Estimates for ideal, clean interfaces

| Formula | Method | Remark | Ideal work of separation [J/m2] |
|---|---|---|---|
| R-3m PdCoO2(0001) on C2/c LaNbO4(110) | surrogate r2SCAN+rVV10 | this method failed a lab check: work of separation | 1.5 |